Tb$_{4}$Zr$_{6}$Sc$_{15}$Sb$_{15}$ (space group P6$_{3}$/mcm, #193) by ML-r²SCAN+rVV10 => unscreened plasma frequency 2.20 eV